# Values estimated by a neural network for real and hypothetical materials

Ge5OSe4 (space group C2/m), (31-2) surface | ML-r2SCAN | tensile surface stress averaged over directions -0.1 N/m
orthorhombic InRuHo(001) surface (space group Pnma, #62) | ML-r2SCAN | tensile surface stress averaged over directions 1.4 N/m
monoclinic Pd$_7$NiZn$_8$Y$_8$(101) surface (space group Pm, #6) | ML-r2SCAN | tensile surface stress averaged over directions 0.9 N/m
trigonal Rb$_2$GeF$_6$(01$\bar{1}$1) surface (space group P$\bar{3}$m1, #164) | ML-r2SCAN | tensile surface stress averaged over directions 0.3 N/m